Rough figures, taken from calculations and perturbed at random

The (Al$_{\mathrm{Hf}}$–N$_{\mathrm{O}}$) defect complex in monoclinic hafnium(IV) oxide (No. 14) was studied in approximate DFT-HSE06 (remark: Al_Hf–N_O(+4) has rearranged away from the named sites), where its transition level above valence band (+4/+3) equals 1.13 eV.